Neural-network predictions for materials that may not exist (not calculations):

With ML-DFT (r2SCAN), we obtain for crystalline Nb3Pd on amorphous Al2O3 (remark: a learned potential made the glass) a unrelaxed work of separation of 2.85 J/m².
Calculations on a missing S atom (v_S) in YAgOS in P4/nmm, #129 with ML-DD-RSH-CAM (remark: further charges may be stable) yield a transition level above valence band (+1/0) of 1.17 eV.
Calculations on Fr4CuSi2O7 in P-1 with ML-DFT (r2SCAN) yield a bulk modulus of 29.9 GPa.
With ML-DFT (r2SCAN), we obtain for the (102) surface of Sr2La2CuAgN4 in P42/mmc a work function of 2.52 eV.
With ML-r²SCAN+rVV10, we obtain for Ir(111) on a LiYF₄(101) (scheelite structure) substrate (remark: this method failed a lab check) a work of separation of 0.49 J/m².
Calculations on ZnO/In₀.₁₈₇₅Al₀.₃₁₂₅Ga₀.₅N on a (0001) In₀.₃₁₂₅Al₀.₆₈₇₅N substrate with ML-HSE06 + SOC (remark: this method failed a lab check) yield a hole barrier from the first layer into the second of 0.10 eV.
With ML-hybrid DFT (HSE06), we obtain for As substituting for O (As_O) in lanthanum oxide (La₁₀O₁₉) in P4₂/n, #86 (remark: further charges may be stable) a transition level above valence band (+1/0) of 2.13 eV.
Calculations on NaPb₃Y(PO₄)₃F in P3̄, #147 with ML-DFT (r2SCAN) yield a hole mass of 3.7 m_e.
Calculations on the Ho-Mg-Sn compound HoMgSn in I4/mmm, #139 with ML-DFT-PBEsol yield a bulk modulus of 63 GPa.
With ML-DFT (r2SCAN), we obtain for the crystalline Be₃HfN₄/a-HfO₂ interface (remark: a learned potential made the glass; this method failed a lab check) an effective work function of 3.94 eV.
Calculations on the As(011̄2)/1L SnSe junction with ML-r²SCAN+rVV10 yield a unrelaxed work of separation of 0.44 J/m².
With ML-DFT (r2SCAN), we obtain for TiNi₄MoIrPt₄ in P1, #1 a formation energy of -0.36 eV per atom.